Output of a DFT surrogate for known or invented materials (not simulated directly)

Calculations on Al₃Br₂Li₂NaSb₂Se₂ (#156) with ML-r²SCAN+rVV10 yield a cohesive energy of the solid of 3.46 eV atom⁻¹. Calculations on C₈H₁₅FN₆O₄Se (#2) with ML-r²SCAN+rVV10 yield a cohesive energy of the solid of 4.38 eV atom⁻¹. Calculations on C₁₃H₁₃F₂NO₅ (#164) with ML-r²SCAN+rVV10 yield a cohesive energy of the solid of 4.92 eV atom⁻¹. With ML-r²SCAN, we obtain for Pd2MnSi3Ga2 (Pn-3m) a cohesive energy of the solid of 4.09 eV atom⁻¹. With ML-r²SCAN, we obtain for ScTi2Zn3Pd6 (I4/mmm) a cohesive energy of the solid of 4.19 eV atom⁻¹. With ML-r²SCAN, we obtain for FeTi₂Zr₂ (#139) a cohesive energy of the solid of 5.16 eV atom⁻¹. Calculations on dicalcium stannide (#63) with ML-r²SCAN yield a cohesive energy of the solid of 3.16 eV atom⁻¹. With ML-r²SCAN, we obtain for Ir₂Rh₃Zn (#123) a cohesive energy of the solid of 5.46 eV atom⁻¹. Calculations on Ba6Rh2Au (C2/m) with ML-r²SCAN yield a cohesive energy of the solid of 3.30 eV atom⁻¹. Calculations on AlBMo₁₅Nb (#8) with ML-r²SCAN yield a cohesive energy of the solid of 5.69 eV atom⁻¹. With ML-r²SCAN, we obtain for Ag₈As₂CuMoPd₄ (#75) a cohesive energy of the solid of 3.45 eV atom⁻¹. Calculations on Ag₄I₇Rh (#216) with ML-r²SCAN yield a cohesive energy of the solid of 2.41 eV atom⁻¹.